Estimates from a network trained on simulations for known or invented materials (not simulated directly)

Calculations on ScSbS3 in Pnma with ML-r2SCAN+rVV10 (remark: without LO-TO splitting) yield a highest phonon wavenumber at q = 0 (without LO–TO splitting) of 362 1/cm.

With ML-r²SCAN, we obtain for the sodium lithium selenide Na$_{10}$Li$_5$Se$_3$ in R3, rhombohedral a plasma frequency ω$_p$ of 3.20 eV.